# Estimates from a network trained on simulations for known or invented materials

Task: estimate the ML-r²SCAN result for the (10-10) facet of Y3FeAlS7 (space group P63, No. 173).
Answer: VBM depth below vacuum 4.9 eV